Predictions of a model fitted to DFT for materials that may not exist (not calculations).

Calculations on Ga2SeTe2 (space group I41md, no. 109) with ML-r2SCAN and r2SCAN+rVV10 yield an electronic dielectric constant of 6.71.